Estimates for ideal, clean interfaces

- Pm-3m CoAl(100) on Fm-3m Pd(110): ML-estimated r2SCAN+rVV10 work of separation 4.78 J/m^2
- film of cubic C(100) on ZnSnO3(11-20): ML-estimated r2SCAN+rVV10 work of separation 3.23 J/m^2